Estimated by a model fitted to DFT

ML-r2SCAN+rVV10 run on film of Ni2Si(100) [Pnma] on Na(110) [Im-3m] finished: ideal work of separation (W_sep) = 1.7 J/m2
ML-r2SCAN+rVV10 run on film of Pb(111) [Fm-3m] on TiAl3(112) [I4/mmm] finished: ideal work of separation (W_sep) = 1.5 J/m2
ML-r2SCAN+rVV10 run on film of Ta2Se3(10-1) [P21/m] on LiZnP(110) [F-43m] (remark: this method failed a lab check: work of separation) finished: ideal work of separation (W_sep) = 0.4 J/m2
ML-r2SCAN+rVV10 run on film of TiAl(001) [P4/mmm] on ZrTe2(0001) [P-3m1] finished: ideal work of separation (W_sep) = 2 J/m2
ML-r2SCAN+rVV10 run on film of TaN(10-11) [P-6m2] on HfIr3(110) [Pm-3m] finished: ideal work of separation (W_sep) = 5.7 J/m2
ML-r2SCAN+rVV10 run on B-terminated TiB2(0001) with a Ni(111) overlayer (remark: this method has passed no lab check, and failed one on pairs that react) finished: separation work = 5.3 J/m2
ML-r2SCAN+rVV10 run on film of Nb5B6(010) [Cmmm] on VH2(110) [Fm-3m] finished: ideal work of separation (W_sep) = 3.7 J/m2
ML-r2SCAN+rVV10 run on film of BaNbO3(100) [Pm-3m] on CoPt(101) [P4/mmm] finished: ideal work of separation (W_sep) = 2.3 J/m2
ML-r2SCAN+rVV10 run on Im-3m Mo(111) on P63/mmc V2AlC(0001) finished: ideal work of separation (W_sep) = 4.6 J/m2
ML-r2SCAN+rVV10 run on film of ScPt(111) [Pm-3m] on GaAs(110) [F-43m] (remark: this method failed a lab check: work of separation) finished: ideal work of separation (W_sep) = 1.8 J/m2
ML-r2SCAN+rVV10 run on film of TiGe2(010) [Fddd] on Co2Al9(001) [P21/c] finished: ideal work of separation (W_sep) = 2.4 J/m2
ML-r2SCAN+rVV10 run on Fm-3m YH2(111) on Pm-3m LiTl(111) finished: ideal work of separation (W_sep) = 1.1 J/m2
ML-r2SCAN+rVV10 run on Cmcm Hf3AlN(001) on I41/amd BaCu2O2(100) (remark: this method failed a lab check: work of separation) finished: ideal work of separation (W_sep) = 2.2 J/m2
ML-r2SCAN+rVV10 run on film of Ta2Ni(110) [I4/mcm] on MgTe(10-10) [P63mc] (remark: this method failed a lab check: work of separation) finished: ideal work of separation (W_sep) = 2.3 J/m2
ML-r2SCAN+rVV10 run on film of NiGe(001) [Pnma] on VB(111) [Cmcm] finished: ideal work of separation (W_sep) = 3.3 J/m2
ML-r2SCAN+rVV10 run on Cmcm ZrGe2(010) on P63/mmc PtSn(10-10) finished: ideal work of separation (W_sep) = 1.8 J/m2
ML-r2SCAN+rVV10 run on R-3 SbI3(01-12) on P42/mmc PtS(112) finished: ideal work of separation (W_sep) = 0.7 J/m2
ML-r2SCAN+rVV10 run on CuAu(101) on SrO(110) (rock salt structure) (remark: this method failed a lab check: a work of adhesion's change between two substrates) finished: separation work = 1.2 J/m2
ML-r2SCAN+rVV10 run on Pm-3m MgAu(110) on I41md NbP(101) finished: ideal work of separation (W_sep) = 2.1 J/m2
ML-r2SCAN+rVV10 run on film of Au(110) [Fm-3m] on CaPtO3(110) [Cmcm] (remark: this method failed a lab check: work of separation) finished: ideal work of separation (W_sep) = 1.9 J/m2
ML-r2SCAN+rVV10 run on film of NbAs(001) [I41md] on SrHg(100) [Pm-3m] finished: ideal work of separation (W_sep) = 2.2 J/m2
ML-r2SCAN+rVV10 run on film of Ta5N6(0001) [P63/mcm] on PrHg(100) [Pm-3m] finished: ideal work of separation (W_sep) = 3 J/m2
ML-r2SCAN+rVV10 run on film of Au(100) [Fm-3m] on Co(110) [Fm-3m] finished: ideal work of separation (W_sep) = 3.2 J/m2
ML-r2SCAN+rVV10 run on film of TiH2(101) [I4/mmm] on SrF2(111) [Fm-3m] (remark: this method failed a lab check: work of separation) finished: ideal work of separation (W_sep) = 0.4 J/m2